Machine-learning estimates, not calculations

Formula & Case & Method & Remark & Result \\
\hline
w-AlN & vacancy on the nitrogen site beside a rhenium atom occupying an aluminum site & surrogate HSE06 & shallow levels aren't counted & +4/+3 level relative to the VBM 0.32 eV \\
hexagonal GaN & complex of the Na_Ga substitutional defect and the Al_Ga substitutional defect at nearest-neighbour separation & ML-predicted HSE06 & shallow levels aren't counted & thermodynamic 0/-1 level above the valence band 0.59 eV \\
quartz-type GeO2 & Te in place of one O atom paired with a vacancy on the O site & ML-HSE06 & shallow levels aren't counted & transition level for +4/+3 relative to the VBM 0.55 eV \\
rutile SnO2 & F occupying one O site and the La-on-Sn substitution side by side & surrogate HSE06 & shallow levels aren't counted & thermodynamic +1/0 level above the valence band 0.47 eV \\